Machine-learning estimates, not calculations

ML-predicted r2SCAN+rVV10 predicts that P4/nmm CaHBr(001) on Pnma Sb2S3(101) has a work of separation of 0.2 J/m^2.
ML-predicted r2SCAN+rVV10 predicts that a cubic LuPd(110)/hexagonal YGa2(10-11) junction has a work of separation of 2.2 J/m^2.
ML-predicted r2SCAN+rVV10 predicts that La(001) on Sr-ended SrHfO3(010) (orthorhombic perovskite structure) (remark: this method failed a lab check: a work of adhesion's change between two substrates) has a work of separation of 1.2 J/m^2.
ML-predicted r2SCAN+rVV10 gives a CrB-type TaB(001)/cubic CaTe(100) junction (remark: this method failed a lab check: work of separation) a work of separation of 1.66 J/m^2.
ML-predicted r2SCAN+rVV10 predicts that a cubic SrHg(110)/hexagonal MoSe2(0001) junction (remark: this method failed a lab check: work of separation) has a work of separation of 0.82 J/m^2.
ML-predicted r2SCAN+rVV10 predicts that I-42d SiO2(101) on P-31m CaSb2O6(11-20) has a work of separation of 2.75 J/m^2.
ML-predicted r2SCAN+rVV10 gives a hexagonal NbN(10-10)/cubic TaC(100) junction a work of separation of 1.34 J/m^2.
ML-predicted r2SCAN+rVV10 gives a rhombohedral Bi(0001)/orthorhombic CaTi2O4(001) junction a work of separation of 0.91 J/m^2.
ML-predicted r2SCAN+rVV10 predicts that P63/mmc Tl(10-11) on I4/mmm BaO2(110) (remark: this method failed a lab check: work of separation) has a work of separation of 0.43 J/m^2.
ML-predicted r2SCAN+rVV10 gives a β-BaCu4S3(010)/cubic BaO(100) junction a work of separation of 0.75 J/m^2.
ML-predicted r2SCAN+rVV10 gives Pc Ag2ZnSiO4(010) on I-42d MgGeAs2(110) a work of separation of 1.06 J/m^2.
ML-predicted r2SCAN+rVV10 gives a monoclinic Gd3BiO3(20-1)/cubic Si(111) junction a work of separation of 2.37 J/m^2.
ML-predicted r2SCAN+rVV10 predicts that a TiSi2(001) (Cmcm)/orthorhombic BaZnF4(010) junction (remark: this method failed a lab check: work of separation) has a work of separation of 0.5 J/m^2.
ML-predicted r2SCAN+rVV10 gives a NaCl-type NdS(100)/cubic ZnS(100) junction (remark: this method failed a lab check: work of separation) a work of separation of 0.99 J/m^2.
ML-predicted r2SCAN+rVV10 gives an orthorhombic MgB4(101)/β-BeO2H2(001) junction a work of separation of 1.34 J/m^2.
ML-predicted r2SCAN+rVV10 gives a trigonal SiTe2(10-10)/trigonal Ag2BaS2(0001) junction (remark: this method failed a lab check: work of separation) a work of separation of 0.43 J/m^2.
ML-predicted r2SCAN+rVV10 predicts that a L12 VIr3(110)/orthorhombic Bi2S3(100) junction (remark: this method failed a lab check: work of separation) has a work of separation of 2.27 J/m^2.
ML-predicted r2SCAN+rVV10 gives R-3m Ti8C5(01-12) on Fd-3m LaMg2(100) a work of separation of 2.19 J/m^2.
ML-predicted r2SCAN+rVV10 gives P3121 IrGe4(10-11) on Immm Nb3B4(001) a work of separation of 3.57 J/m^2.
ML-predicted r2SCAN+rVV10 gives R-3m B6P(10-11) on P213 FeSi(110) a work of separation of 3.68 J/m^2.
ML-predicted r2SCAN+rVV10 gives a trigonal CaMg2Bi2(0001)/rhombohedral SbI3(01-12) junction a work of separation of 0.56 J/m^2.
ML-predicted r2SCAN+rVV10 predicts that a film of Nb(110) on W-terminated W2B(001) (remark: this method has passed no lab check, and failed one on pairs that react) has a work of separation of 5.7 J/m^2.
ML-predicted r2SCAN+rVV10 gives P63/mmc Tm(10-10) on R-3m NaInS2(10-14) (remark: this method failed a lab check: work of separation) a work of separation of 2.1 J/m^2.
ML-predicted r2SCAN+rVV10 gives a film of Re(0001) on RuB2(210) (remark: this method has passed no lab check, and failed one on pairs that react) a work of separation of 4.36 J/m^2.
ML-predicted r2SCAN+rVV10 gives a rhombohedral Ti8C5(01-12)/NaCl-type NdTe(100) junction a work of separation of 1.64 J/m^2.
ML-predicted r2SCAN+rVV10 predicts that Al(111) on WO3(010) (monoclinic tungsten trioxide structure) (remark: this method failed a lab check: a work of adhesion's change between two substrates) has a work of separation of 1.63 J/m^2.
ML-predicted r2SCAN+rVV10 gives a hexagonal Mg(10-11)/cubic InAs(110) junction (remark: this method failed a lab check: work of separation) a work of separation of 1.13 J/m^2.
ML-predicted r2SCAN+rVV10 gives a rhombohedral RbHoS2(10-11)/orthorhombic AlGaN2(010) [wurtzite (10-10)] junction a work of separation of 0.7 J/m^2.
ML-predicted r2SCAN+rVV10 gives a monoclinic CuAl(001)/B2 VTc(111) junction a work of separation of 4.46 J/m^2.
ML-predicted r2SCAN+rVV10 gives a CsCl-type HoHg(100)/fcc Pt(110) junction a work of separation of 5.45 J/m^2.
ML-predicted r2SCAN+rVV10 predicts that a fcc Pb(111)/cubic TiPtGe(100) junction (remark: this method failed a lab check: work of separation) has a work of separation of 1.73 J/m^2.
ML-predicted r2SCAN+rVV10 gives Pm-3n Nb3Ge(111) on Fm-3m Cu(110) a work of separation of 3.91 J/m^2.